* BaP2Rh4Au in C2/m: ML-r2SCAN ΔE_f -0.69 eV/atom
* InAlAs (In fraction 0.25)/HgZnSe (Hg fraction 0.3125) heterojunction, (001) orientation, at the in-plane lattice constant of GaAs: ML-HSE06 with spin–orbit coupling (remark: this method failed a lab check) valence band offset E_v(In0.25Al0.75As) − E_v(Hg0.3125Zn0.6875Se) 0.25 eV
* ZnS0.4375Se0.5625/Si0.625Ge0.375 on Si0.03125Ge0.96875(001): ML-HSE06 with spin–orbit coupling (remark: this method failed a lab check) valence band offset E_v(ZnS0.4375Se0.5625) − E_v(Si0.625Ge0.375) -1.17 eV
* Na2Ba(SO4)2 in R-3m, Cr-on-Ba substitution, at the chemical potential limit most favorable to the defect: ML-r²SCAN with HSE06 band edges (remark: further charges may be stable) formation energy with the Fermi level at midgap 2.02 eV